{"compound": "V₂RhPd₆", "space_group": "No. 12", "system": "neutral vacant Rh site, Rh-rich", "method": "ML-DFT (r2SCAN)", "E_f [eV]": 1.8}
{"compound": "BeZn11W4Se8O48", "space_group": "P21/c", "system": "neutral O vacancy, O-rich", "method": "ML-DFT (r2SCAN)", "E_f [eV]": 0.8}
{"compound": "CaSc5Ni6", "space_group": "Cmmm", "system": "neutral Sc vacancy, Sc-rich", "method": "ML-DFT (r2SCAN)", "E_f [eV]": 2.4}
{"compound": "TbMn₂La₄", "space_group": "No. 71", "system": "neutral vacant Mn site, Mn-rich", "method": "ML-DFT (r2SCAN)", "E_f [eV]": 0.6}
{"compound": "AlFSe", "space_group": "No. 166", "system": "neutral vacant Al site, Al-rich", "method": "ML-r2SCAN+rVV10", "E_f [eV]": 6.3}
{"compound": "Ba₁₂GeMg₃N₄", "space_group": "No. 204", "system": "neutral vacant N site, N-rich", "method": "ML-DFT (r2SCAN)", "E_f [eV]": 1.5}
{"compound": "Sr₂BiIn₃O₈", "space_group": "No. 160", "system": "neutral vacant O site, O-rich", "method": "ML-DFT (r2SCAN)", "E_f [eV]": 3.8}
{"compound": "ZrTaNi6", "space_group": "P-6m2", "system": "neutral Ta vacancy, Ta-rich", "method": "ML-DFT (r2SCAN)", "E_f [eV]": 3.1}
{"compound": "Sr₂Ga₂Te₅", "space_group": "No. 194", "system": "neutral vacant Te site, Te-rich", "method": "ML-r2SCAN+rVV10", "E_f [eV]": 1.3}
{"compound": "Sc₂ZnAu", "space_group": "No. 225", "system": "neutral vacant Au site, Au-rich", "method": "ML-DFT (r2SCAN)", "E_f [eV]": 2.7}
{"compound": "CuScSn2Se5", "space_group": "Cmc21", "system": "neutral Sc vacancy, Sc-rich", "method": "ML-r2SCAN+rVV10", "E_f [eV]": 6.1}
{"compound": "BaFe₂O₆", "space_group": "No. 162", "system": "neutral vacant Ba site, Ba-rich", "method": "ML-DFT (r2SCAN)", "E_f [eV]": 10.5}
{"compound": "BaSi₃N₂O₁₂", "space_group": "No. 82", "system": "neutral vacant Ba site, Ba-rich", "method": "ML-DFT (r2SCAN)", "E_f [eV]": 12.5}
{"compound": "SrMoO3", "space_group": "Pm-3m", "system": "neutral O vacancy, O-rich", "method": "ML-DFT (r2SCAN)", "E_f [eV]": 5.5}
{"compound": "ZnRuSn₄", "space_group": "No. 140", "system": "neutral vacant Sn site, Sn-rich", "method": "ML-DFT (r2SCAN)", "E_f [eV]": 1.0}
{"compound": "CaAl₉ZrO₁₅(NdO₃)", "space_group": "No. 176", "system": "neutral vacant Nd site, Nd-rich", "method": "ML-DFT (r2SCAN)", "E_f [eV]": 14.4}
{"compound": "CrTi₂S₄", "space_group": "No. 12", "system": "neutral vacant Cr site, Cr-rich", "method": "ML-DFT (r2SCAN)", "E_f [eV]": 0.9}
{"compound": "NbV₂B₄", "space_group": "No. 71", "system": "neutral vacant B site, B-rich", "method": "ML-DFT (r2SCAN)", "E_f [eV]": 1.9}
{"compound": "Ba₅Zn₁₂Au₁₈N₄₀", "space_group": "No. 2", "system": "neutral vacant Ba site, Ba-rich", "method": "ML-DFT (r2SCAN)", "E_f [eV]": 5.7}
{"compound": "Hf₈Tc₃Te₄S", "space_group": "No. 166", "system": "neutral vacant S site, S-rich", "method": "ML-r2SCAN+rVV10", "E_f [eV]": 4.2}
{"compound": "CdSnP₂", "space_group": "No. 122", "system": "neutral vacant P site, P-rich", "method": "ML-DFT (r2SCAN)", "E_f [eV]": 1.7}
{"compound": "TiTa₂Mo₆", "space_group": "No. 162", "system": "neutral vacant Mo site, Mo-rich", "method": "ML-DFT (r2SCAN)", "E_f [eV]": 3.4}
{"compound": "FeSc₈V₇O₃₂", "space_group": "No. 1", "system": "neutral vacant O site, O-rich", "method": "ML-DFT (r2SCAN)", "E_f [eV]": 0.7}
{"compound": "CuZn₂Y₂", "space_group": "No. 11", "system": "neutral vacant Cu site, Cu-rich", "method": "ML-DFT (r2SCAN)", "E_f [eV]": 0.9}
{"compound": "ZrRuAl₃", "space_group": "No. 221", "system": "neutral vacant Al site, Al-rich", "method": "ML-DFT (r2SCAN)", "E_f [eV]": 1.8}
{"compound": "SbNbGe", "space_group": "No. 129", "system": "neutral vacant Nb site, Nb-rich", "method": "ML-DFT (r2SCAN)", "E_f [eV]": 2.4}
{"compound": "Sr₃AlWN₅", "space_group": "No. 1", "system": "neutral vacant N site, N-rich", "method": "ML-DFT (r2SCAN)", "E_f [eV]": 3.2}
{"compound": "WCrO₆", "space_group": "No. 38", "system": "neutral vacant O site, O-rich", "method": "ML-DFT (r2SCAN)", "E_f [eV]": 1.5}
{"compound": "Cu3InBi2", "space_group": "Cmcm", "system": "neutral Bi vacancy, Bi-rich", "method": "ML-r2SCAN+rVV10", "E_f [eV]": 1.1}
{"compound": "Zr₅Cu₃", "space_group": "No. 193", "system": "neutral vacant Cu site, Cu-rich", "method": "ML-DFT (r2SCAN)", "E_f [eV]": 1.3}
{"compound": "Na₁₇Al₅O₁₆", "space_group": "No. 8", "system": "neutral vacant O site, O-rich", "method": "ML-DFT (r2SCAN)", "E_f [eV]": 5.7}
{"compound": "Li₄RhOsO₆", "space_group": "No. 5", "system": "neutral vacant Rh site, Rh-rich", "method": "ML-DFT (r2SCAN)", "E_f [eV]": 2.7}